At the ML-r2SCAN+rVV10 level, C₁₂H₂₀S₁₂Na₂NiO₁₈ in P1̄ shows an electron effective mass of 10.3 electron masses.